Estimated by a model fitted to DFT

Compound  Symmetry  System  Functional  Result
Sc2O3  -  +4 state of the Mo interstitial, bixbyite  ML-r2SCAN  migration barrier 2.16 eV
bcc Nb  -  substitutional Ag on the Nb sublattice diffusing with a Nb vacancy  ML-estimated r2SCAN  migration barrier 1.06 eV
GeO2  -  B_i in the -1 charge state, α-quartz  estimated r2SCAN  migration energy 2.05 eV
zinc-blende CdTe  -  +2 state of interstitially diffusing Be  ML-HSE06  activation energy for migration 0.72 eV
BeO  P63mc  migration of interstitial Cu, wurtzite, charge +2  estimated r2SCAN  migration barrier 0.93 eV
Y2O3  Ia-3  0 state of diffusing Mg interstitials, bixbyite  ML-estimated r2SCAN  migration enthalpy 1.16 eV
Cu2O  -  diffusing K interstitials in the +1 charge state, cuprite  ML-r2SCAN  long-range migration barrier 0.23 eV
YF3  -  Ge interstitial with charge +4, orthorhombic  estimated HSE06  energy barrier for diffusion (excluding formation) 2.06 eV
tetragonal ZrO2  -  mobile interstitial Ag with charge 0  surrogate r2SCAN  energy barrier for diffusion (excluding formation) 1.29 eV
bixbyite In2O3  -  interstitially diffusing W in charge state +2  ML-r2SCAN  rate-limiting migration barrier 1.85 eV
La2O3  P-3m1  Zr on interstitial sites carrying total charge +4, hexagonal  estimated r2SCAN  long-range migration barrier 1.7 eV
TiO2  -  Ag on interstitial sites in charge state +3, rutile  estimated r2SCAN  rate-limiting migration barrier 0.7 eV
Si  -  Ni atom at an interstitial site [+2], diamond-cubic  surrogate HSE06  activation energy for migration 0.6 eV
GaAs  F-43m  interstitial Be atoms with charge 0, zinc-blende  surrogate r2SCAN  energy barrier for diffusion (excluding formation) 0.89 eV
ZnSe  F-43m  interstitial C atoms in charge state 0, zinc-blende  estimated r2SCAN  migration energy 1.01 eV
Si2N2O  Cmc21  Al_int with charge -1, orthorhombic  estimated r2SCAN  migration barrier 1.71 eV
SiC  F-43m  Ca substituting C and migrating via a C vacancy in charge state +2, 3C  ML-predicted r2SCAN  activation energy for migration 5.42 eV
wurtzite ZnO  -  H interstitial, q = -1  ML-predicted r2SCAN  migration barrier 1.03 eV
Al2O3  R-3c  0 state of the W_Al–V_Al complex, corundum  ML-predicted r2SCAN  kinetic barrier to long-range diffusion 3.01 eV
NiSi2  -  Mg substituting Si and migrating via a Si vacancy, fluorite-type  ML-predicted r2SCAN  rate-limiting migration barrier 2.2 eV
Y3Al5O12  Ia-3d  In migration by the interstitial mechanism, garnet, charge +1  surrogate HSE06  migration enthalpy 0.73 eV
WS2  P63/mmc  interstitial Re diffusion, bulk 2H, charge +2  surrogate r2SCAN  migration barrier 1.36 eV
Ga2O3  C2/m  C migration by the vacancy mechanism, β-phase, on Ga's site, paired with a vacancy of Ga, charge -2  surrogate HSE06  kinetic barrier to long-range diffusion 2.79 eV
hcp Co  -  F_Co–V_Co complex  ML-estimated r2SCAN  migration barrier 0.77 eV